We used a machine-learned model to estimate what the named method would give for every value below; these are not calculations or measurements. Some random noise has been added.

With surrogate r2SCAN, the relaxed interfacial work of separation for an overlayer of Ag(001) on delafossite-type PdCoO2(01-12) with 1.4e15 B atoms per square centimetre at the buried interface (remark: not checked against measurements) is 1.3 J/m².
The surrogate r2SCAN+rVV10 data give the relaxed separation work (lower of the values for leaving the impurity on the film or on the substrate) for W(110) bonded to B-ended CuAl2-type Mo2B(001) with Cl at a coverage of 0.89 ML in between (remark: this method has passed no lab check, and failed one on pairs that react) as 1.4 J/m².
Modelling TiN(001)/α-MoB-type MoB(112) with 5.2 atoms/nm² of F between film and substrate (remark: this method has passed no lab check, and failed one on pairs that react) with surrogate r2SCAN+rVV10, one finds that the work of separation after relaxation is 1.0 J/m2.
Using surrogate r2SCAN, we find that the relaxed work of separation (cost per unit area of detaching the film, with the impurity on the more favourable face) for the Bi(0001)/C49-type TiSi2(010) interface with 10.6 C atoms per square nanometre (remark: not checked against measurements) is about 0.0 J/m².
For a system consisting of the Tl(0001)/MoSi2(001) (molybdenum disilicide structure) junction incorporating C at a dose of 6.8e14 cm^-2 (remark: not checked against measurements), the surrogate r2SCAN relaxed work of adhesion is about 0.6 J/m2.
Modelling the Bi(0001)/AlN(10-10) (wurtzite structure) interface after the addition of an amount of O equivalent to 1.50 ML (remark: this method failed its lab check) with surrogate r2SCAN+rVV10, one finds that the interfacial work of separation is 1.59 J/m2.
